Machine-learning estimates, not calculations

| Formula | Functional | Interface separation energy [J/m2] |
|---|---|---|
| NbRh₃(100) on Be(101̄0) | ML-r2SCAN+rVV10 | 4.8 |
| TaSi₂(101̄0) on Co₂FeSi(110) | ML-r2SCAN+rVV10 | 4.2 |